None of the values below was calculated or measured; each is a machine-learned estimate of what the named method would yield. Some random noise has been added.

The surrogate r2SCAN result for the segregation energy (dopant energy at the best interface site minus that inside the semiconductor) of the Au interstitial at an interface site in the TiCu<sub>2</sub>Al/Si(110) stack (remark: an idealized interface) is -3.09 eV.
When the complex formed by a Ge-on-Ti substitution and interstitial Cr (Ge_{Ti}–Crᵢ) in rutile TiO₂ (P4₂/mnm, tetragonal) is treated with surrogate HSE06, the pair binding energy (neutral pair from neutral constituents, isolated defects minus complex) is 0.52 eV.
Density functional theory with surrogate r2SCAN puts the relaxed adhesion energy (work per area to split the interface, minimized over which surface keeps the impurity) for a film of Ni(001) on bixbyite-structured In<sub>2</sub>O<sub>3</sub>(110) with 1.1e15 S atoms per square centimetre at the interface (remark: not checked against measurements) at 0.2 J m-2.
Entry for an interstitial Li atom at the interface of YAs (rock salt) on SiGe(001) (remark: an idealized interface): surrogate r2SCAN interfacial segregation energy (energy at the preferred interface site, taking the semiconductor interior as zero) = -0.6 eV.
The surrogate HSE06 data give the binding energy for neutral defects (energy released on pairing) for Ca on Si's site next to Cr on Si's site in zinc-blende SiGe (F-43m, an ordered alloy) as about 1.1 eV.
Modelling the interface between V(110) and K-ended KMgF<sub>3</sub>(001) containing 8.5 Cl atoms per square nanometre (remark: this method failed a lab check: a work of adhesion's change between two substrates) with surrogate r2SCAN+rVV10, one finds that the work of separation (relaxed, with the impurity staying on whichever surface gives the lower energy) is 0.4 J m-2.
Modelling a pair made of interstitial W and a Zn substitutional on Si in O4 Si1 Zr1 (I4_1/amd) with surrogate HSE06, one finds that the binding energy of the complex (isolated defects minus complex) for neutral defects is 7.31 eV.
For the Ni<sub>3</sub>Ge (Cu3Au type)/Si(111) heterointerface hosting Bi on a host lattice site (remark: an idealized interface), the surrogate r2SCAN dopant segregation energy (positive if the dopant prefers the semiconductor interior to every interface site) is -0.74 eV.
Applied to a pair made of a B vacancy and P incorporated on the As sublattice in zinc-blende boron monoarsenide, surrogate HSE06 gives the binding energy of the complex for neutral pair from neutral constituents (positive means attraction) as about 0.7 eV.
In the surrogate HSE06 description of Li on Si's site next to P on Si's site in 3C-SiC (F-43m), the pair binding energy (> 0 is attractive) for neutral pair from neutral constituents is 2.6 eV.
Surrogate r2SCAN puts the bulk-to-interface segregation energy for C at an interstitial site at the interface of Os on Ge(111) (remark: an idealized interface) at about -3.08 eV.
The surrogate HSE06 result for the stepwise interstitial binding energy of a single Mo interstitial bound to a dopant-vacancy complex of composition Al3V in diamond-cubic germanium (Fd-3m) (remark: all defects neutral) is about 2.3 eV.
Estimated binding energy of the complex (isolated defects minus complex) for neutral defects for the Si–Y complex (Si_{O}–Y_{Sc}) in cubic O3Sc2 (surrogate HSE06): -0.1 eV.
Within surrogate r2SCAN, the relaxed film-substrate work of separation for an interface holding 8.3e14 atoms/cm² of B between CuPd(110) and Mo<sub>2</sub>N(001) (remark: not checked against measurements) comes to 2.6 J m-2.
